Rough figures, taken from calculations and perturbed at random

{"compound": "2H-aluminum nitride", "system": "Mg_Al-O_N", "method": "approximate hybrid DFT (HSE06)", "E(0/+) - E_VBM [eV]": -0.02}
{"compound": "ordered Hf₀.₅Zr₀.₅O₂", "space_group": "Pc", "system": "point defect Va_Zr, atomically ordered alloy", "method": "approximate hybrid DFT (HSE06)", "remark": "v_Zr can rearrange into a lower defect", "E(4-/2-) - E_VBM [eV]": 1.98}
{"compound": "o-hafnium oxide", "space_group": "Pca2₁", "system": "Si_Hf-Va_Hf", "method": "approximate hybrid DFT (HSE06)", "remark": "the host may rearrange around Si_Hf–v_Hf(-2); Si_Hf–v_Hf(-4) may not be converged", "E(4-/2-) - E_VBM [eV]": 2}
{"compound": "diamond cubic silicon", "system": "Zn_Si-Liᵢ", "method": "approximate hybrid DFT (HSE06)", "E(-/0) - E_VBM [eV]": -0.31}